| Crystal | Method | Remark | Result |
|---|---|---|---|
| non-crystalline Si0.96Al0.04O1.98 | ML-HSE06 | a learned potential made the glass | predicted bandgap energy with band tails included 6.3 eV |
| non-crystalline Ge0.23S0.77 | ML-HSE06 | a learned potential made the glass | predicted energy gap excluding band tails 3.2 eV |
| non-crystalline SiScOxNy (Si:Sc = 75:25, O:N = 72:28) | ML-r2SCAN | a learned potential made the glass | predicted bandgap energy with band tails included 3.2 eV |
| non-crystalline Si0.32Al0.27Y0.25Ta0.16O1.82 | ML-r2SCAN | a learned potential made the glass | predicted bandgap energy with band tails included 4.2 eV |
| amorphous Si58Ta42 oxynitride with 29% N | ML-HSE06 | a learned potential made the glass | predicted bandgap energy with band tails included 3.4 eV |
| non-crystalline SiLaAlOxNy (Si:La:Al = 57:38:5, O:N = 90:10) | ML-r2SCAN | a learned potential made the glass | predicted bandgap energy with band tails included 3.8 eV |
| non-crystalline Al0.6La0.21Si0.12Sc0.07O1.56 | ML-r2SCAN | a learned potential made the glass | predicted bandgap energy with band tails included 4.2 eV |
| non-crystalline Sb0.4S0.4As0.2 | ML-r²SCAN+D3 | a learned potential made the glass | predicted energy gap excluding band tails 1.4 eV |
| non-crystalline Ge0.92Y0.08O1.96 | ML-HSE06 | a learned potential made the glass | predicted bandgap energy with band tails included 4.7 eV |
| non-crystalline Al0.63Si0.2Mg0.13Ti0.04O1.555 | ML-r2SCAN | a learned potential made the glass | predicted bandgap energy with band tails included 3.4 eV |
| non-crystalline Te0.7Sb0.3 | ML-r²SCAN+D3 | a learned potential made the glass | predicted energy gap excluding band tails 0.9 eV |
| non-crystalline ScSiTiOxNy (Sc:Si:Ti = 52:30:18, O:N = 60:40) | ML-r2SCAN | a learned potential made the glass | predicted bandgap energy with band tails included 2.4 eV |
| non-crystalline Al0.43Si0.35Ta0.22O1.895 | ML-r2SCAN | a learned potential made the glass | predicted bandgap energy with band tails included 3.8 eV |
| non-crystalline Si0.33Te0.67 | ML-HSE06 | a learned potential made the glass | predicted energy gap excluding band tails 1.8 eV |
| amorphous Ge23As24S46Se7 | ML-r²SCAN+D3 | a learned potential made the glass | predicted energy gap excluding band tails 1.9 eV |
| amorphous Al50Se44Sc6 oxynitride with 30% N | ML-r2SCAN | a learned potential made the glass | predicted bandgap energy with band tails included 2.6 eV |